Neural-network predictions for known or invented materials (not calculations):

ML-r2SCAN+rVV10 run on Gd7Co2Bi3 [Cmmm] finished: predicted band gap = 0.00 eV
ML-r2SCAN+U run on Ca2AgTaO6 [P2_1/m, no. 11], (1 0 0) facet, from the bulk band edges finished: IP = 5.87 eV